Estimated by a model fitted to DFT

Q: What does ML-estimated r2SCAN+rVV10 give for Fm-3m Pd(111) on P63/mmc YSF(0001) (remark: this method failed a lab check: work of separation)?
A: The work of separation is 0.6 J/m².

Task: estimate the ML-estimated r2SCAN+rVV10 result for Pnma ZrGe(001) on R-3m RbHoO2(10-14) (remark: this method failed a lab check: work of separation).
Answer: work of separation 1.3 J/m²

Q: What does ML-estimated r2SCAN+rVV10 give for the Si2N2O(110)/AgCl(110) interface?
A: The work of separation is 1.1 J/m².

Q: What does ML-estimated r2SCAN+rVV10 give for the Cu(110)/Ni(111) interface?
A: The work of separation is 3.4 J/m².

Q: What does ML-estimated r2SCAN+rVV10 give for Ni(111) on Sb2O3(100) (valentinite structure) (remark: this method failed a lab check: a work of adhesion's change between two substrates)?
A: The work of separation is 0.8 J/m².

Q: What does ML-estimated r2SCAN+rVV10 give for the K2PtS2(011)/AlNbO4(001) interface?
A: The work of separation is 0.8 J/m².

Task: estimate the ML-estimated r2SCAN+rVV10 result for the Mo3B2(110)/MgH2(100) interface (remark: this method failed a lab check: work of separation).
Answer: work of separation 2.7 J/m²

Q: What does ML-estimated r2SCAN+rVV10 give for the HfH2(112)/Cu(100) interface?
A: The work of separation is 2.3 J/m².